Compound	Symmetry	Method	gap to the next-higher conduction band [eV]
SrCeF2Cl2	P4mm	ML-r²SCAN	0.2
CaAgSbTe3	P21/m	ML-r²SCAN+rVV10	0.2
Mg2PBr	R-3m	ML-r²SCAN+rVV10	1.6
Tc2CaO8	P-3m1	ML-r²SCAN+rVV10	0.0
NaPN2	I-42d	ML-r²SCAN	0.8
Mg2TaN3	Fddd	ML-r²SCAN	0.5
GaOF	Pmmn	ML-r²SCAN+rVV10	3.8
FrHBrF	P31c	ML-r²SCAN+rVV10	2.0
Ca3SbAs	P2	ML-r²SCAN+rVV10	0.1
Ce2NaRb3S6	C2/m	ML-r²SCAN+rVV10	0.0
Na4Sc3InS8	R-3m	ML-r²SCAN	0.4
Ac2TlS5H	Cmc21	ML-r²SCAN	0.7
CuLaCaSe3	P-1	ML-r²SCAN+rVV10	0.4
SrMg7Sb4F4	C2221	ML-r²SCAN+rVV10	0.3
Ca3As4	Fdd2	ML-r²SCAN+rVV10	0.1
CdMnAuO4F	C2/c	ML-r²SCAN	0.2
H14C4N8O7	P-1	ML-r²SCAN+rVV10	0.1
Ge7H3N2O6Rb	C2/c	ML-r²SCAN+rVV10	0.1
C8H24Cl4N2Ge	Cmc21	ML-r²SCAN+rVV10	0.1
AlCdAtH6	P-31c	ML-r²SCAN	0.8
Hf2HgSrN4	Cmcm	ML-r²SCAN	0.1
InK2RbAs2	Pbcm	ML-r²SCAN+rVV10	0.7
C8H2I3ClO4Pb	P31	ML-r²SCAN+rVV10	0.0
BiIn2Cs3Se6	C2/m	ML-r²SCAN+rVV10	0.7